# Values estimated by a neural network for real and hypothetical materials (not calculations)

1. ZnGa2Bi2PbO8 (P1): ML-r2SCAN mean lattice thermal conductivity with one isotope of each element at 300 K by the Boltzmann equation in r2SCAN 1.22 W/(m K)
2. Cu2MnHfS4 (P21/m): ML-r²SCAN+rVV10 mean lattice thermal conductivity with one isotope of each element at 300 K by the Boltzmann equation in r2SCAN 1.66 W/(m K)
3. ytterbium lead oxide (Yb2Pb2O7) (Fd-3m), evaluated at temperature T = 300 K: ML-r2SCAN isotopically pure lattice thermal conductivity 3.7 W/(m K)
4. MoOF3 (P2_12_12_1), evaluated at temperature T = 300 K: ML-r²SCAN+U isotopically pure lattice thermal conductivity 2.12 W/(m K)